# Values estimated by a neural network for real and hypothetical materials

Formula, Method, Valence offset (film less substrate) [eV]
Fm-3m SrO(100) on P-4m2 AlInAs2(001) [zincblende (100)], ML-r²SCAN+rVV10 with HSE06 band edges, -2.22
I-4 ZnAl2Se4(100) on F-43m SiGe(110), ML-r²SCAN+rVV10 with HSE06 band edges, -1.45
P4/nmm SnO(001) on Pbca PdS2(001), ML-r²SCAN+rVV10 with HSE06 band edges, 0.49
"Pbam PbZrO3(100) on I4/mmm Ca4Bi2O(001), fit 2", ML-r²SCAN+rVV10 with HSE06 band edges, -2.56